Approximate values from a learned model for possibly hypothetical materials

ML-r2SCAN+rVV10 run on cubic Yb(111) deposited on trigonal ZrS2(0001) (remark: this method failed a lab check) finished: work of separation = 2.18 J/m²
ML-r2SCAN+rVV10 run on N7Ti93 glass (2.340 g/cm3) (remark: a learned potential made the glass) finished: formation energy = -0.08 eV/atom